Provenance: each value below was estimated by a machine-learned model emulating the named method, and none was calculated or measured. Some random noise has been added.

What does surrogate DFT-HSE06 give for the binding energy of the complex (positive if bound) for neutral pair from neutral constituents of a vacancy of Si next to interstitial Hf in diamond cubic Si (Fd-3m)? 3.0 eV.
Applied to B on a host lattice site located at the SiGe(110)/vanadium digermanide boundary (remark: an idealized interface), surrogate DFT-r2SCAN gives the dopant segregation energy (positive if the dopant prefers the semiconductor interior to every interface site) as about 0.1 eV.
Surrogate DFT-HSE06 | the iron-tungsten pair (Feᵢ–W(Ge)) in zinc-blende Si₀.₅Ge₀.₅ (alloy in an ordered configuration) | binding energy of the complex (energy cost of separating the pair) for neutral pair from neutral constituents | 1.6 eV
Method: surrogate DFT-r2SCAN; property: segregation energy (energy change on moving the dopant from inside the semiconductor to its most stable interface site); structure: an interface between a-ErLaO3 and silicon(001) containing a single Zr interstitial (remark: an idealized interface; a learned potential made the glass); value: -5.1 eV.
Entry for one Al atom in an interstitial position at the boundary between silicon(001) and a film of a-Hf0.5Zr0.5O1.45N0.36 (remark: an idealized interface; a learned potential made the glass): surrogate DFT-r2SCAN bulk-to-interface transfer energy (dopant energy at the best interface site minus that in the semiconductor) = about -3.58 eV.
As for interstitial F placed at the tungsten-on-SiGe(110) interface (remark: an idealized interface), the interfacial dopant segregation energy with surrogate DFT-r2SCAN comes out at about -0.5 eV.
The table lists the surrogate DFT-HSE06 neutral-interstitial binding energy for an extra Zn atom between lattice sites added to a single AlV defect in Si as about 3.80 eV.
With surrogate DFT-r2SCAN, the best-site segregation energy (interface minus semiconductor interior) for Al on the Si sublattice in the interfacial region of lead/SiGe(110) (remark: an idealized interface) is about -0.4 eV.
The surrogate DFT-HSE06 functional places the Eb for neutral pair from neutral constituents (energy cost of separating the pair) for the Cu_{Ti}–Ni_{i} complex in rutile titania at 3.3 eV.
In this work, the segregation energy per dopant atom for Te substituting for Si at the plane of contact between NbNi3 and silicon(111) (remark: an idealized interface) at the surrogate DFT-r2SCAN level is -0.7 eV.
The value we adopt for the surrogate DFT-r2SCAN segregation energy per atom (most stable interface position minus a position inside the semiconductor) of interstitial C at the SiGe(001) face beneath a layer of zirconium monogermanide (remark: an idealized interface) is about -2.5 eV.
